According to ML-PBEsol, NiPt₃Si₄ in P4mm, #99 has a bulk modulus K of 198 GPa.